We used a machine-learned model to estimate what the named method would give for every value below; these are not calculations or measurements. Some random noise has been added.

Checked the ML-estimated r2SCAN bulk-to-interface transfer energy (dopant energy at the best interface site minus that in the semiconductor) for Be on a host lattice site at the junction of Sc and SiGe(110) (remark: an idealized interface) and got -1.13 eV.
Q: What is the ML-estimated r2SCAN dopant segregation energy (positive if the dopant prefers the semiconductor interior to every interface site) for the ZrW₂ (relaxed from COD 1540828)/Si(111) heterointerface hosting an extra Nb atom between lattice sites (remark: an idealized interface)? A: -2.9 eV.
What does ML-estimated r2SCAN give for the segregation energy (best interface site versus semiconductor bulk, negative values favour pile-up) of the Yb (fcc)/Si(110) heterointerface hosting S occupying one Si site (remark: an idealized interface)? about -2.85 eV.
For the Re/Si(110) interface with a single Mn interstitial (remark: an idealized interface), ML-estimated r2SCAN gives the segregation energy (best interface site versus semiconductor bulk, negative values favour pile-up) as -3.01 eV.
Using ML-estimated r2SCAN, we find that the minimum segregation energy (interface minus semiconductor interior, at the most favourable site) for substitutional Sn located at the Ge(111)/Ag (fcc) boundary (remark: an idealized interface) is about -0.73 eV.
We report the ML-estimated r2SCAN dopant segregation energy (best interface site relative to the semiconductor interior, negative if the interface is preferred) for an interstitial vanadium atom at an interface site in the ScIr/Si(111) stack (remark: an idealized interface) as -2.02 eV.
